| Compound | Space group | Theory | Bulk modulus K [GPa] |
|---|---|---|---|
| Ta5NiCo4 | P4/mmm | ML-r2SCAN | 220 |
| Pa2IrAl3 | P-1, triclinic | ML-r2SCAN | 125 |